Surrogate-model predictions

Within ML-r2SCAN+rVV10, cubic CsF(100) on a cubic KI(110) substrate is found to have a work of separation of 0.23 J/m².

Within ML-r2SCAN+rVV10, monoclinic Ni5Ge3(100) on a cubic Cr3Si(110) substrate is found to have a work of separation of 5.41 J/m².

cubic LaS(100) on an orthorhombic MoGe2(001) substrate was studied in ML-r2SCAN+rVV10, where its work of separation equals 1.81 J/m².

Within ML-r2SCAN+rVV10, cubic NbRh3(100) on a cubic Rh(100) substrate is found to have a work of separation of 6.63 J/m².

trigonal HfTe2(0001) on a cubic DyH2(111) substrate was studied in ML-r2SCAN+rVV10, where its work of separation equals 0.9 J/m².

Within ML-r2SCAN+rVV10, orthorhombic GdAlO3(100) on a monoclinic HfSe3(001) substrate is found to have a work of separation of 0.72 J/m².

Within ML-r2SCAN+rVV10, rhombohedral LiRhO2(10-14) on a tetragonal CdGeAs2(100) substrate is found to have a work of separation of 1.26 J/m².

Within ML-r2SCAN+rVV10, Pm-3m YAg(110) on C2/c NdNbO4(010) (remark: this method failed a lab check: work of separation) is found to have a work of separation of 1.68 J/m².

Within ML-r2SCAN+rVV10, hexagonal PbI2(0001) [4H polytype] on a tetragonal Ag2BaGeS4(100) substrate is found to have a work of separation of 0.2 J/m².

cubic BaMoO3(110) on a tetragonal CoF2(100) substrate was studied in ML-r2SCAN+rVV10 (remark: this method failed a lab check: work of separation), where its work of separation equals 1.89 J/m².

Within ML-r2SCAN+rVV10, Im-3m Nb(110) on F-43m ScPtSb(110) (remark: this method failed a lab check: work of separation) is found to have a work of separation of 3.4 J/m².

orthorhombic CuTe(001) on a rhombohedral ScCl3(0001) substrate was studied in ML-r2SCAN+rVV10 (remark: this method failed a lab check: work of separation), where its work of separation equals 0.2 J/m².